Compound	Space group	Theory	Cohesive energy with spin-orbit coupling [eV/atom]
Fe₃Pt₄	No. 44	ML-DFT-r2SCAN	5.19
Zr₃Zn₄Sn₄	No. 71	ML-DFT-r2SCAN	3.37